Estimates, from a fitted model

# ML-estimated high-frequency dielectric constant; ML-estimated volume modulus [GPa]; ML-estimated hardness [HV]; ML-estimated Young's modulus [GPa]
HgCr2S3.92Se0.08: 8.3 93 335 80
TlGaO2: 4.57 67 315 72
LaCr0.6Fe0.4O3: 5.4 174 1022 214
Pb1.83Mg0.33Nb1.67O6.39: 5.7 89 449 105
MgPb3Ta2O9: 5.6 111 622 154
Cu0.0398Ag1.9502Te: 13.9 57 41.4 37.0
O7S1.4SrTe0.6: 2.71 41.9 250 49.7
Sb4Se10: 12.5 20.8 74 28.8
Eu2F5: 2.54 76 358 90
K0.79Cs0.21F: 1.95 30.3 37.4 38.4
La2MnCoS6: 9.2 69 320 83
Tb3BSO9: 3.32 134 687 137
CrIr2O7: 9.6 148 969 149
TiCuO0.6Se1.4: 13.1 70 355 83
Mn3V2Cu3O11: 5.5 106 601 101
In0.7Sn0.3Te: 17.0 30.6 136 42.5
zirconium(IV) iodide (space group I41/amd): 5.1 11.5 76 17.7
Cd3N2H8O12: 2.70 31.7 81 30.4
TaCa2YN4: 6.6 133 1000 205
Si0.94Ge0.06S2: 4.44 20.3 234 31.7
Be3P2: 8.2 98 913 178
FeBi0.3Sb1.7Te4: 28.0 31.7 103 43.8
PrMgO3: 4.23 144 996 205
Ba5VP5: 8.7 40.0 315 54
Si0.96Ge0.04O2: 2.35 42.9 1149 92
Fe2Hf3O8: 4.15 163 832 180
molybdenum(IV) chloride: 4.73 17.3 171 24.7
TlN5O14: 2.82 15.1 116 19.5
LiF0.99H0.01: 1.95 68 101 118
Ca2Mg2Fe12O22: 5.3 181 898 186
Nb3Tl2F17: 2.53 16.2 162 22.1
osmium(IV) chloride: 5.1 14.0 149 21.5